Machine-learned estimates follow: all values approximate what the named method would give, and none is a calculation or measurement. Some random noise has been added.

System: an interstitial N atom at the interface of Si (100) with an overlayer of Ta₂B (remark: an idealized interface); functional: ML-r2SCAN; dopant segregation energy (positive if the dopant prefers the semiconductor interior to every interface site): -1.25 eV.
Method: ML-r2SCAN; property: interface segregation energy (referenced to the dopant inside the semiconductor, negative if the best interface site attracts it); structure: the Ru interstitial at the interface of Ge (110) with an overlayer of W (remark: an idealized interface); value: -3.50 eV.
The predicted bulk-to-interface transfer energy (dopant energy at the best interface site minus that in the semiconductor) for a-SiO₁.₂₂N₀.₅₂ on Si (100) with an interstitial Co atom at the interface (remark: an idealized interface; a learned potential made the glass), using ML-r2SCAN, is -0.3 eV.
The ML-r2SCAN data give the minimum segregation energy (interface minus semiconductor interior, at the most favourable site) for substitutional In at the interface that SiGe (100) forms with Pd₂Ge (remark: an idealized interface) as about -1.16 eV.
Result for the Mg-on-Si substitution at the Mo₃Ge/Si (110) interface (remark: an idealized interface), ML-r2SCAN level, dopant segregation energy (best interface site relative to the semiconductor interior, negative if the interface is preferred): about -2.6 eV.
